Estimates, from a fitted model

# ML-estimated second-order elastic constant C44 [GPa]; ML-estimated thermal conductivity [W/(cm K)]; ML-estimated heat of formation [eV/atom]; ML-estimated Debye temperature θ_D [K]
Be₂SnO₄ 100, 0.14, -2.58, 670
ZrCo₂O₄ 62, 0.035, -2.33, 476
Cs₂NaCCl₆ 7.4, 0.0055, -1.65, 170
Ir₀.₈₈₂₇Sr₀.₀₂₇₃Se₂ 56, 0.039, -0.43, 247
Mg₀.₉₇Sc₀.₀₃ 19, 0.8, -0.01, 402
Hf₀.₆₆Y₀.₃₄O₁.₉₀₉ 90, 0.030, -3.89, 476
Rb2PtBr6 8, 0.0065, -1.19, 124
Nb₀.₈₄₀₇V₀.₀₄₄₃O₂ 53, 0.021, -2.81, 483
Ba(AsO₃)₂ 31, 0.049, -2.03, 413
La₂Co₁₆.₁₄Ti₀.₈₆ 58, 0.14, -0.09, 338
VGaO₄ 50, 0.039, -2.29, 514
SmAgF4 22, 0.013, -3.23, 278
Ba₀.₈Eu₀.₂ 10, 0.018, -0.04, 107
Al₂EuP₂ 40, 0.066, -1.01, 369
ScTiNb 30, 0.16, -0.05, 290
INO3 10, 0.015, -0.14, 185
CuCS₃ 9, 0.019, -0.04, 247
Ti₀.₇₈V₀.₂₂ 42, 0.13, -0.01, 284
NaAl₂(OH)₆Cl 24, 0.021, -1.92, 463
Lu1.6Tm0.4C2.566 68, 0.13, -0.56, 399
Zr0.95Sc0.05N0.94 150, 0.59, -1.94, 575
Zr₀.₃₆V₀.₆₄ (Im3̄m) 21, 0.13, -0.05, 233
AgBiClF9 7.8, 0.0048, -1.26, 166
MoNbLa 20, 0.12, 0.03, 200
Ti₀.₇Nb₀.₃C₀.₉₁ 200, 0.35, -0.95, 847
K₂Cd₃Br₆Cl₂ 8, 0.0056, -1.43, 145
BiCu₃.₁Mn₃.₉O₁₂ 90, 0.038, -1.50, 515
Fe₃.₄Ni₆.₆ 110, 1.3, -0.08, 451
Cs3VGaPt 5.0, 0.0073, -0.23, 107
Pd₀.₄Li₀.₆ 32, 1.2, -0.38, 290
La₀.₀₇Gd₀.₉₃ 22, 0.062, -0.08, 172
Au₅Si₃ 37, 0.30, -0.04, 203